A fitted model's guesses for known or invented materials (not first-principles results):

ML-DFT (r2SCAN) run on IrCdCa2O6 [R-3, No. 148] finished: me* = 2.35 m0